Estimates, from a fitted model

# ML-estimated heat of formation [eV per atom]
Li0.05Ag1.95S: -0.14
TiCo3B3F19: -2.82
PtAg2: -0.03
Hf4Pb: -0.25
RbHg: -0.24
Ni16Te7: -0.20
Li0.396Na0.004WO3: -2.22
HgAs2: 0.02